crystal, theory, remark, result
Al₀.₄₄Ga₀.₄₁La₀.₁₅O₀.₇₅N₀.₅ glass, ML-DFT-r2SCAN, a learned potential made the glass, formation energy per atom (ΔE_f) -2.13 eV atom⁻¹
87MgO-9Sc₂O₃-4Y₂O₃ glass (mol%), ML-r²SCAN with HSE06's shift, a learned potential made the glass; this method failed a lab check, estimated band gap energy by the Tauc method 4.84 eV